Surrogate-model predictions

We ran estimated r2SCAN+rVV10 on cubic Ca(110) on top of orthorhombic LiC(011) (remark: this method failed a lab check: work of separation) and found that its ideal work of separation (W_sep) is 0.85 J/m².